A fitted model's guesses for known or invented materials

[ML-r²SCAN+rVV10] non-crystalline SiNbYOx (Si:Nb:Y = 62:34:4) (remark: a learned potential made the glass): tensile modulus = 59 GPa
[ML-r²SCAN] Mg3MoN4 (space group R3m): mean κ_lat at 300 K with no phonon–isotope scattering (r2SCAN phonon BTE) = 47 W/mK
[ML-r²SCAN] SrLaNi2As2 (space group P-3m1, no. 164), (11-20) surface: surface formation energy = 1.0 J/m^2
[ML-r²SCAN+rVV10 with HSE06 band edges] cubic InSb (110) contacted by cubic CoSi2 (111) (remark: this method failed a lab check): electron Schottky barrier = -0.3 eV
[ML-r²SCAN] Al27AsP26 (space group F-43m, no. 216): clamped-ion permittivity ε∞ computed with the r2SCAN functional = 7.3
[an ML model of the study of adsorption in HSE06+D4 (starting from r²SCAN's structures)] ScHfNiRh (space group F-43m, no. 216), (2 1 1) surface: OH adsorption energy (HSE06+D4) = -2.3 eV
[ML-r²SCAN+rVV10 with HSE06 band edges] Pm-3n Nb3Ge(111) on P42/mnm MgH2(101) (remark: this method failed a lab check): electron Schottky barrier = 1.4 eV
[ML-r²SCAN+rVV10] Fm-3m VN(100) on Imma MgB7(001) (remark: this method failed a lab check): work of separation = 2.1 J/m^2
[ML-r²SCAN on a learned potential's paths] orthorhombic Mo2C, Mo vacancy diffusion, path: the easiest: E_mig = 2.4 eV
[ML-r²SCAN+rVV10 with HSE06 band edges] Ta(110) on NaF(001) (rock salt structure): electron Schottky barrier = 2.3 eV
[ML-r²SCAN+rVV10 and HSE06] C11H8IN3O (space group P-1, no. 2): ε(0) = 4.2
[ML-r²SCAN+rVV10] CaAl2O(OH)6·2H2O (space group P-1), neutral H vacancy, H-rich: E_form = 2.7 eV
[ML-r²SCAN+rVV10] bilayer of TaNbSe4 (remark: this method failed a lab check): work of separation = 0.37 J/m^2
[ML-HSE] K3La2Zr3Nb2F29 (space group C2/c): predicted band gap = 2.6 eV
[ML-HSE] Ba8Te7Se (space group F-43m, no. 216), (1 1 0) surface, from the bulk band edges: valence band maximum below the vacuum level = 5.1 eV
[an ML model of a dielectric-dependent hybrid + SOC] junction between β-Al0.75In0.25GaO3 and β-Al1.25Ga0.75O3 (substrate: β-Al1.5In0.5O3(001)) (remark: this method failed a lab check): valence band lineup (β-Al0.75In0.25GaO3 measured from β-Al1.25Ga0.75O3) = 0.2 eV
[ML-r²SCAN+rVV10] cubic BaSe (100)/tetragonal Si3Ge (210) [diamond structure (310)] stack (remark: this method failed a lab check): work of separation = 0.7 J/m^2
[an ML model of the study of adsorption in HSE06+D4 (starting from r²SCAN's structures)] Ba2Al2O5 (space group Pbca, no. 61), (1 0 0) surface: ΔE_F* (HSE06+D4) = -0.1 eV
[ML-r²SCAN with HSE06 band edges] ZrNi–GaAs (110) interface (remark: this method failed a lab check): electron Schottky barrier = 0.5 eV
[ML-GGA-PBEsol] BiNb6Te8 (space group P-3), (11-22) surface: surface formation energy = 0.8 J/m^2
[ML-r²SCAN+D4] Co8As4PN3 (space group P-1, no. 2): shear modulus G = 79 GPa
[ML-r²SCAN+rVV10] rocksaline MgMoN2 (10-12)/cubic Li2Te (110) stack, coincidence cell 4 (remark: this method failed a lab check): work of separation = 1.0 J/m^2
[ML-r²SCAN with HSE06 band edges] YIn3–ZnS (001) interface (remark: this method failed a lab check): electron Schottky barrier = 0.8 eV
[ML-HSE06 + SOC] junction between AlP and In0.3125Ga0.6875P (substrate: GaP(110)) (remark: this method failed a lab check): valence band lineup (AlP measured from In0.3125Ga0.6875P) = -0.8 eV
[ML-r²SCAN] CuSr2(AsO4)2 (space group P-1, no. 2), (1 1 -1) surface, from the bulk band edges: valence band maximum below the vacuum level = 6.2 eV
[an ML model of the study of adsorption in HSE06 (starting from r²SCAN's structures)] Ti2AsN (space group R3m, no. 160), (0001) surface: E_ads(S) from HSE06 = -2.6 eV
[ML-r²SCAN+rVV10] Hg3GaF6 (space group R-3m): B0 = 52 GPa
[ML-r²SCAN+rVV10] KCl2 (space group P213): electron effective mass = 11 m₀
[ML-r²SCAN] OsO2 on 3C-SiC(001): energy per unit interface area = -2.9 J/m^2
[ML-r²SCAN] Yb2CdGe2 (space group P4/mbm, no. 127), Cd_Ge + Ge_Cd antisite pair, charge: 0: formation energy of a close antisite pair = 1.3 eV
[ML-r²SCAN+U] TlBa8Cr7F40 (space group P1, no. 1): effective hole mass = 48 m₀
[ML-r²SCAN] non-crystalline Si-Sc-Al-Ti-O-N (cation ratio Si:Sc:Al:Ti = 44:33:20:3, N/(N+O) = 0.26) (remark: a learned potential made the glass): formation energy E_f = -2.7 eV per atom